Within ML-DFT (r2SCAN), HfSc₃Fe₆Cu₂ in C2/m, No. 12 is found to have a formation enthalpy of -0.1 eV per atom.
Within ML-r²SCANh, YAlBiN₃ in I4₁md, No. 109 is found to have a high-frequency relative permittivity of 7.6.
Within ML-G0W0 with spin-orbit coupling, As2S3 in P63 is found to have a predicted energy band gap of 3.1 eV.
amorphous Se₆₄Sb₂₁Te₁₅ was studied in an ML model of a learned potential, where its ρ_mass equals 5.1 g/cm^3.
Within ML-DFT (r2SCAN), MgZn₂WO₆ in R3, No. 146 is found to have a formation enthalpy of -2.2 eV per atom.
monolayer MoSSe (S side down) on Y(0001) was studied in ML-r²SCAN+rVV10, where its unrelaxed work of separation W_sep equals 2.5 J m⁻².
Within ML-DFT (PBEsol), CaNiSnN₂ in Pm, No. 6 is found to have a predicted energy band gap of 0.0 eV.
Within ML-r²SCAN+rVV10, NdNiB in P4/nmm is found to have a formation enthalpy of -0.4 eV per atom.